ML estimates (not first-principles results):

At the ML-r2SCAN+rVV10 level, amorphous P2O5-La2O3-HfO2 (31.9 mol% HfO2 and 24.4 mol% La2O3, balance P2O5) (remark: a learned potential made the glass) shows an E of 66 GPa.

At the ML-r2SCAN+rVV10 level, Ca3SnO (Pm-3m) shows an orientation-averaged linear expansion coefficient α(300 K) of 14.3 ×10⁻⁶ K⁻¹.

According to ML-r²SCAN, K2O2H2SeCl4 (Cmc2_1) has a high-frequency dielectric constant ε_∞ of 3.05.

According to ML-r²SCAN, amorphous HfO2-ZrO2-Ta2O5-TiO2 (29.1 mol% ZrO2, 22.3 mol% TiO2 and 11.7 mol% Ta2O5, balance HfO2) (remark: a learned potential made the glass) has a static dielectric constant of 21.6.